Machine-learning estimates for possibly hypothetical materials (not simulated directly).

Calculations on tetragonal Zn2Cd3Ir4Rh6S20 (P4) with ML-r²SCAN+rVV10 yield an effective mass of electrons of 0.82 m_e.
Calculations on monoclinic Sr2PdAmO6 (P2_1/c) with ML-DFT (r2SCAN) yield an effective mass of electrons of 3.1 m_e.
Calculations on Ga2SiTe5 (P21) with ML-r²SCAN+rVV10 yield an effective mass of electrons of 0.51 m_e.
Calculations on rhombohedral CsKGa2Br8 (R-3) with ML-r²SCAN+rVV10 yield an effective mass of electrons of 0.48 m_e.
Calculations on rhombohedral SrHgCl2 (R-3m) with ML-r²SCAN+rVV10 yield an effective mass of electrons of 0.64 m_e.
With ML-r²SCAN+rVV10, we obtain for monoclinic Ca5PbTe6 (C2/m) an effective mass of electrons of 0.39 m_e.
With ML-DFT (r2SCAN), we obtain for monoclinic SrRu(VO4)2 (C2/m) an effective mass of electrons of 7.6 m_e.
With ML-r²SCAN+rVV10, we obtain for trigonal Rb2LiRhBr6 (P-3m1) an effective mass of electrons of 1.20 m_e.
With ML-DFT (r2SCAN), we obtain for monoclinic FeAgIrF6 (C2/c) an effective mass of electrons of 1.12 m_e.
Calculations on Y2MnCr6Ni4O27 (I4/mcm) with ML-r²SCAN+U yield an effective mass of electrons of 6.7 m_e.
With ML-r²SCAN+U, we obtain for tetragonal K2VCl4 (I4/mmm) an effective mass of electrons of 1.92 m_e.
Calculations on NaCuGaF6 (P-31c) with ML-DFT (r2SCAN) yield an effective mass of electrons of 37 m_e.
With ML-r²SCAN+rVV10, we obtain for tetragonal CsTl2InCl4 (I-4) an effective mass of electrons of 0.71 m_e.
With ML-r²SCAN+rVV10, we obtain for triclinic NaSO4·5H2O (P-1) an effective mass of electrons of 0.61 m_e.
With ML-DFT (r2SCAN), we obtain for rhombohedral Ca2NCl (R-3m) an effective mass of electrons of 0.60 m_e.
Calculations on triclinic CaMgBeSb2 (P-1) with ML-r²SCAN+rVV10 yield an effective mass of electrons of 0.42 m_e.
Calculations on orthorhombic Ta2Ni3S8 (Pbam) with ML-r²SCAN+rVV10 yield an effective mass of electrons of 0.72 m_e.
Calculations on PrS2Br2 (P-1) with ML-r²SCAN+rVV10 yield an effective mass of electrons of 4.0 m_e.
With ML-r²SCAN+rVV10, we obtain for monoclinic CsKRbH5 (P2) an effective mass of electrons of 0.83 m_e.
With ML-r²SCAN+U, we obtain for triclinic Ni2CSbO6 (P1) an effective mass of electrons of 3.0 m_e.
With ML-DFT (r2SCAN), we obtain for tetragonal Ca2Y2O5 (I4/mmm) an effective mass of electrons of 0.64 m_e.
Calculations on monoclinic Rb3TlNp2S6 (C2/m) with ML-r²SCAN+rVV10 yield an effective mass of electrons of 10.8 m_e.
Calculations on monoclinic NpSeI3 (C2/c) with ML-r²SCAN+rVV10 yield an effective mass of electrons of 11.0 m_e.
With ML-r²SCAN+rVV10, we obtain for Mn2Cu6Ag4Cl15 (Aem2) an effective mass of electrons of 0.45 m_e.